Estimates for ideal, clean interfaces

estimated r2SCAN+rVV10 gives Fm-3m Pd(100) on F-43m AlAs(111)A (remark: this method failed a lab check: work of separation) a work of interfacial separation of 2.8 J/m2.
estimated r2SCAN+rVV10 gives Cmcm TiSi2(021) on R3m InSe(0001) (remark: this method failed a lab check: work of separation) a work of interfacial separation of 0.3 J/m2.
estimated r2SCAN+rVV10 gives cubic FeS2 (100) on t-HfO2 (100) a work of interfacial separation of 0.6 J/m2.
estimated r2SCAN+rVV10 gives hexagonal Zn (0001) on rhombohedral KBrO3 (11-20) (remark: this method failed a lab check: work of separation) a work of interfacial separation of 0.6 J/m2.
estimated r2SCAN+rVV10 predicts that R-3m TlBiTe2(01-12) on C2/m MgMoO4(110) has a work of interfacial separation of 0.2 J/m2.
estimated r2SCAN+rVV10 predicts that hexagonal Nb4AlC3 (0001) on L12 ScRh3 (100) has a work of interfacial separation of 5.8 J/m2.
estimated r2SCAN+rVV10 gives tetragonal MnF2 (101) on trigonal SrMg2Bi2 (10-11) a work of interfacial separation of 0.8 J/m2.
estimated r2SCAN+rVV10 predicts that CsCl-type VTc (111) on hcp Er (0001) has a work of interfacial separation of 4 J/m2.
estimated r2SCAN+rVV10 predicts that bcc Cr (111) on cubic Rb2O (111) (remark: this method failed a lab check: work of separation) has a work of interfacial separation of 0.4 J/m2.
estimated r2SCAN+rVV10 predicts that Pm-3m TmAu(110) on P63mc ZnO(10-10) (remark: this method failed a lab check: work of separation) has a work of interfacial separation of 2.4 J/m2.
estimated r2SCAN+rVV10 predicts that tetragonal Ta2B (101) on tetragonal NbAs (103) has a work of interfacial separation of 3.4 J/m2.
estimated r2SCAN+rVV10 gives a CuZn (110)/La-terminated X1 oxyorthosilicate-type La2SiO5 (010) stack (remark: this method failed a lab check: a work of adhesion's change between two substrates) a work of separation (WoS) of 0.9 J/m2.
estimated r2SCAN+rVV10 predicts that 3C-Ag (110) on tetragonal BaNb4O6 (100) has a work of interfacial separation of 1.8 J/m2.
estimated r2SCAN+rVV10 gives cubic TiW (111) [bcc (111)] on orthorhombic Ni3B (010) a work of interfacial separation of 5.6 J/m2.
estimated r2SCAN+rVV10 gives tetragonal CuAu (101) on orthorhombic TiSi (210) a work of interfacial separation of 2.6 J/m2.
estimated r2SCAN+rVV10 predicts that tetragonal Ni2B (101) on cubic TiW (100) [bcc (100)] has a work of interfacial separation of 5.2 J/m2.
estimated r2SCAN+rVV10 predicts that L12 VRh3 (111) on 4H-CdBr2 (0001) [4H polytype] (remark: this method failed a lab check: work of separation) has a work of interfacial separation of 0.5 J/m2.
estimated r2SCAN+rVV10 predicts that C2/c MgGeO3(110) on P42/mnm GeO2(100) has a work of interfacial separation of 1 J/m2.
estimated r2SCAN+rVV10 gives MgCu2-type HfMo2 (110) on cubic LiZn (110) a work of interfacial separation of 2.9 J/m2.
estimated r2SCAN+rVV10 gives hexagonal TiSe (10-10) on rhombohedral LaAlO3 (01-12) (remark: this method failed a lab check: work of separation) a work of interfacial separation of 1 J/m2.
estimated r2SCAN+rVV10 gives orthorhombic YAlO3 (100) on orthorhombic YF3 (010) a work of interfacial separation of 1.5 J/m2.
estimated r2SCAN+rVV10 gives a CoAl (110)/zircon-type YVO4 (100) stack (remark: this method failed a lab check: a work of adhesion's change between two substrates) a work of separation (WoS) of 1 J/m2.
estimated r2SCAN+rVV10 gives a Li (110)/antifluorite-type Na2O (110) stack (remark: this method failed a lab check: a work of adhesion's change between two substrates) a work of separation (WoS) of 1 J/m2.
estimated r2SCAN+rVV10 predicts that a Mg (0001)/Al-terminated 211 MAX-type Ta2AlC (0001) stack (remark: this method has passed no lab check, and failed one on pairs that react) has a work of separation (WoS) of 1.8 J/m2.